Predictions of a model fitted to DFT.

Calculations on triclinic MgO3Ti [P-1] with ML-HSE06, on the structure from B3LYP yield an electronic permittivity in HSE06 of 3.30. With ML-r²SCAN+U+rVV10 and HSE06, we obtain for FeCl3 [P312] an electronic permittivity of 4.03.